Estimates, from a fitted model

For each compound: ML-estimated highest phonon frequency [wavenumbers]; ML-estimated enthalpy of formation from the elements [eV/atom]
Nd₂O₇ScTa 850 -3.68
LiMg0.8Zn0.2F3 600 -3.46
Nb6.5Ti1.5O0.02 230 -0.05
Ag₂CdCr₂H₄O₁₀ 1900 -1.17
Pb₂MgTeO₅.₉₄S₀.₀₆ (space group Fm3̄m) 810 -1.65
Ge₃La₂O₁₀Rb₂ 860 -2.61
B₂CuO₆Pt 1200 -1.65
C₃H₆P₄Cl₆ 2700 -0.27
FNZr 680 -2.80
LuZn₀.₉₈Co₀.₀₂FeO₄ 670 -2.53
Ca2SiS4 540 -1.80
Br₄Ga 320 -0.92
K2C2Rh (space group P-3m1) 1900 0.01
AgNaTe₂ 170 -0.45
LiBr0.7Cl0.3 210 -1.91
Ca₀.₃₆Eu₀.₆₄B₆ 1300 -0.49
AsN 720 0.16
Mg₂As₀.₂₁P₁.₇₉O₇ 1200 -2.82
I2O15RuS2Sn2 1100 -1.27
F₁₅Na₅Pt₂Zn 620 -2.33
CuIr₂O₄ 680 -0.77
Cr₂Mo₂O₁₉Te₃Y₂ 910 -2.13
Bi2SrAl2O7 880 -2.50
HfS₇SrTaTl₃ 390 -1.24
HoNbSe₅ 290 -1.18
Ba₂Se₆SrW 290 -1.52
MgMnO₆Y₂ 670 -3.21
Au₃Er₄InRhSb₆ 190 -0.75
DyTi2O4 660 -3.35
Al₁₀Sc₁₁ 300 -0.51
Al₀.₉P₀.₁N 900 -1.55
Al₀.₈₈LuMn₀.₁₂O₃ 760 -3.63